Machine-learning estimates, not calculations

Task: estimate the estimated HSE06 hybrid DFT result for Zn substituting for Al neighboring C in an interstitial position in alpha-Al2O3.
Answer: complex binding energy ((Zn_Al–C_i)⁺³ formed from Zn_Al⁻¹ + C_i⁺⁴, positive means attraction) 2.53 eV

Q: What does estimated HSE06 hybrid DFT give for Pd substituting for Ge neighboring N in an interstitial position in zinc-blende Si0.5Ge0.5 (ordered alloy phase)?
A: The complex binding energy ((Pd_Ge–N_i)⁰ formed from Pd_Ge⁰ + N_i⁰, positive means attraction) is 0.98 eV.

Task: estimate the ML-predicted r2SCAN meta-GGA result for W migration by the interstitial mechanism in ZrO2 (space group P21/c) (monoclinic, charge +3).
Answer: migration barrier 2.65 eV

Q: What does ML-predicted HSE06 hybrid DFT give for Be substituting for Al neighboring In substituting for Al in wurtzite AlN (remark: shallow levels aren't counted)?
A: The E(0/-1) - E_VBM is 1.03 eV.

Task: estimate the ML-estimated r2SCAN meta-GGA result for S migration by the interstitial mechanism in MgO (space group Fm-3m) (rock-salt, charge -2).
Answer: migration barrier 1.66 eV

Task: estimate the ML-predicted HSE06 hybrid DFT result for Cd substituting for Si neighboring Sn substituting for Si in β-Si3N4.
Answer: complex binding energy ((Cd_Si–Sn_Si)⁻¹ formed from Cd_Si⁻¹ + Sn_Si⁰, positive means attraction) 0.04 eV

Q: What does ML-estimated HSE06 hybrid DFT give for vacancy-mediated Sb diffusion on the C sublattice in cubic C (space group Fd-3m, No. 227) (diamond-cubic, -2 charge state)?
A: The migration barrier is 9.32 eV.

Q: What does surrogate HSE06 hybrid DFT give for S on O's site next to Y on Hf's site in monoclinic HfO2 (space group P21/c) (remark: shallow levels aren't counted)?
A: The E(+5/+3) - E_VBM is 1.23 eV.